Surrogate-model predictions

a ScRh3 (111)/Ta (110) stack was studied in estimated r²SCAN+rVV10, where its work per unit area to separate the interface into two free surfaces equals 5.13 J/m².